Estimated by a model fitted to DFT

a P6/mmm scandium diboride (0001)/Pm-3m Cu3Au(100) stack was studied in ML-r²SCAN+rVV10, where its ideal work of separation equals 4.62 J/m². a Pm-3m barium stannate (100)/Fm-3m sodium hydride (100) stack was studied in ML-r²SCAN+rVV10, where its ideal work of separation equals 1.51 J/m². cadmium(0001) on a Ta-terminated tantalum nitride (0001) (tungsten carbide structure) substrate was studied in ML-r²SCAN+rVV10 (remark: this method has passed no lab check, and failed one on pairs that react), where its ideal work of separation equals 3.07 J/m². Within ML-r²SCAN+rVV10, a P4/nmm CuMnAs(001)/Fdd2 Sr3As4(110) stack (remark: this method failed a lab check: work of separation) is found to have an ideal work of separation of 1.63 J/m². Within ML-r²SCAN+rVV10, a P6_3/mcm Zr5Si3(10-10)/Fm-3m platinum(100) stack is found to have an ideal work of separation of 5.84 J/m². Within ML-r²SCAN+rVV10, copper(001) on a Ti-terminated Ti2AlC(0001) (211 MAX structure) substrate (remark: this method has passed no lab check, and failed one on pairs that react) is found to have an ideal work of separation of 4.39 J/m². a Pm-3m Sc3InN(100)/I4/mmm VNi3(101) stack was studied in ML-r²SCAN+rVV10, where its ideal work of separation equals 4.07 J/m². Within ML-r²SCAN+rVV10, a P6/mmm LaCu2(10-11)/P-1 Nb2Se9(010) stack (remark: this method failed a lab check: work of separation) is found to have an ideal work of separation of 2.03 J/m².